Surrogate-model predictions

With ML-HSE, we obtain for Be on Si's site next to vanadium (V, which isn't a vacancy) on Si's site in 4H-SiC (space group P63mc) a binding energy (positive if they attract) (between neutral defects) of 1.45 eV.
Calculations on a K_i interstitial paired with an extra, interstitial nitrogen atom in m-HfO2 with estimated HSE06 (remark: shallow levels aren't counted) yield a thermodynamic +2/0 level above the valence band of 2.27 eV.
Calculations on Nb at a site normally held by Zr with an interstitial Cl atom as its nearest neighbour in monoclinic ZrO2 (space group P21/c) with surrogate HSE06 yield a binding energy (positive if they attract) (between neutral defects) of 0.66 eV.
With ML-predicted r2SCAN, we obtain for Br on the P site paired with a P vacancy with charge -1 in GaP (zinc-blende) a migration barrier of 2.89 eV.
Calculations on substitutional Be on the Al sublattice paired with substitutional Ca on the La sublattice in rhombohedral LaAlO3 with surrogate HSE06 (remark: shallow levels aren't counted) yield an energy of the -1/-2 transition above the valence band top of 0.92 eV.
With estimated HSE06, we obtain for the Zn_Si-V_O complex in hafnon, HfSiO4 a binding energy (attraction positive) for Zn_Si(-2) + v_O(0) → Zn_Si–v_O(-2) of 0.84 eV.
Calculations on a nearest-neighbor pair of interstitial Fe and Be replacing a B atom in bulk hexagonal BN with estimated HSE06 (remark: shallow levels aren't counted) yield a (+1/0) level measured from the valence band maximum of 2.21 eV.
Calculations on the 1NN complex of a single Al atom replacing Ca with As at a site normally held by F in CaF2 (space group Fm-3m) with ML-HSE06 yield a neutral-state association energy of 5.7 eV.
With ML-HSE06, we obtain for the In_Hf-La_Hf pair in HfZrO4 (space group Pc) (an ordered alloy) (remark: shallow levels aren't counted) a ε(+2/+1) above the valence band maximum of 0.4 eV.
With ML-HSE06, we obtain for the Cu_i defect immediately neighbouring Cl at a site normally held by O in β-Ga2O3 (space group C2/m) an association energy for Cl_O(+1) + Cu_i(+1) → Cl_O–Cu_i(+2) of -0.23 eV.
Calculations on N on O's site next to Sr on Si's site in zircon, ZrSiO4 with ML-estimated HSE06 yield a binding energy (positive if they attract) (N_O(+2) + Sr_Si(+1) → N_O–Sr_Si(+3)) of 4.17 eV.
Calculations on N on O's site next to Se on O's site in alpha-Al2O3 (space group R-3c) with surrogate HSE06 (remark: shallow levels aren't counted) yield a transition level above valence band (+3/+2) of 1.05 eV.
With estimated r2SCAN, we obtain for the Mn interstitial [+2] in silicon a migration enthalpy of 0.85 eV.
With ML-estimated r2SCAN, we obtain for the -3 state of the Cu_Zn–V_Zn complex in ZnO (space group P63mc) (wurtzite) a rate-limiting migration barrier of 1.18 eV.
Calculations on W migration by the interstitial mechanism in GeO2 (space group P3121) (α-quartz, charge +4) with estimated r2SCAN yield an activation energy for migration of 1.44 eV.
With ML-HSE06, we obtain for the W_In-H_i pair in zinc-blende InP (space group F-43m) a binding energy of the neutral pair of 1.1 eV.
With estimated HSE06, we obtain for the Mo_Si-Ta_Si pair in sinoite (Si2N2O) a binding energy (attraction positive) for Mo_Si(-2) + Ta_Si(-1) → Mo_Si–Ta_Si(-3) of -0.01 eV.
With ML-predicted HSE06, we obtain for O on N's site next to Se on N's site in β-Si3N4 a binding energy (attraction positive) for O_N(-1) + Se_N(-1) → O_N–Se_N(-2) of 1.33 eV.
With ML-HSE06, we obtain for F at an O site paired with Sb in place of one Sc atom in bixbyite Sc2O3 a pair binding energy at total charge -3 of 1.26 eV.
Calculations on Ta substituting for Mo immediately neighbouring the Sr_Mo substitutional defect in bulk 2H-MoS2 with estimated HSE06 yield a binding energy (positive if they attract) (Fermi level at mid-gap) of -0.28 eV.
With estimated HSE06, we obtain for a Zr_Al substitution beside chlorine in place of one nitrogen atom in wurtzite AlN (remark: shallow levels aren't counted) a transition level below conduction band (+1/0) of 0.6 eV.
Calculations on the C_S substitutional defect and C on the S sublattice on neighbouring sites in zinc-blende ZnS (space group F-43m) with ML-HSE06 yield a binding energy (positive if they attract) (C_S(-1) + C_S(0) → C_S–C_S(-1)) of 1.18 eV.
With surrogate HSE06, we obtain for Mo on Ga's site next to W on Ga's site in zinc-blende GaAs a binding energy (Fermi level at the valence band's top) of -0.83 eV.
With estimated HSE06, we obtain for a vacancy of Cu next to interstitial Li in cuprite Cu2O a neutral binding energy of 3.35 eV.